Approximate values: calculated results with some random noise added.

The approximate r2SCAN result for the bulk-to-interface segregation energy ΔE_seg (GaN bulk reference) of O substituting for N at the In0.25Ga0.75N/GaN(0001) heterointerface (0.95×10¹⁴ per cm²) is -0.46 eV.
System: O substituting for N at the In0.25Ga0.75N/GaN(0001) heterointerface (2.85×10¹⁴ per cm²); functional: approximate r2SCAN; bulk-to-interface segregation energy ΔE_seg (GaN bulk reference): -0.51 eV.
Within approximate r2SCAN, the bulk-to-interface segregation energy ΔE_seg (GaAs bulk reference) for Se substituting for As at the In0.25Ga0.75As/GaAs(001) heterointerface (1.56×10¹⁴ per cm²) comes to about -0.12 eV.
What does approximate r2SCAN give for the bulk-to-interface segregation energy ΔE_seg (In0.5Ga0.5As bulk reference) of Si substituting for Al, Ga or In at the In0.5Al0.5As/In0.5Ga0.5As(001) interface (1.44×10¹⁴ per cm²)? 0.0 eV.
Entry for interstitial bromine at the interface of GaP grown on (001)-oriented silicon (1.69×10¹⁴ per cm²): approximate HSE06 bulk-to-interface segregation energy ΔE_seg (GaP bulk reference) = about -0.48 eV.
The entry for B in place of Ge or Si at the interface of Si0.5Ge0.5 on Si(111) (1.95×10¹⁴ per cm²) (remark: the alloy is an ordered stand-in) records the approximate HSE06 impurity energy at the interface relative to the Si interior as about -0.2 eV.
The approximate r2SCAN result for the bulk-to-interface segregation energy ΔE_seg (AlAs bulk reference) of Sc replacing Al or Ga at the interface of AlAs grown on GaAs(001) (1.56×10¹⁴ per cm²) is 0.0 eV.
